# Surrogate-model predictions for real and hypothetical materials (not first-principles results)

Crystal  Symmetry  Case  Theory  Remark  Result
amorphous Si–Ti–B–Ca–O (15.7 at.% Si, 7.7 at.% Ti, 6.9 at.% B, 6.2 at.% Ca and 63.4 at.% O)  -  -  ML-r²SCAN+rVV10  a learned potential made the glass  mass per unit volume 2.67 g/cm^3
In0.6875Ga0.3125As/Al0.3125Ga0.6875As0.4375Sb0.5625 on InP(001)  -  -  ML-HSE06 with spin–orbit coupling  this method failed a lab check  barrier height for electrons going from In0.6875Ga0.3125As to Al0.3125Ga0.6875As0.4375Sb0.5625 0.91 eV
Ti3Sn2Bi  P4/nmm  (001) surface  ML-r2SCAN meta-GGA  -  surface energy γ 0.18 J m-2
KZn2Sn5Ge2Sb9  I-4  temperature: 300  ML-r²SCAN+rVV10  -  r2SCAN-BTE orientationally averaged lattice thermal conductivity at 300 K in the isotopically pure limit 1.01 W/m·K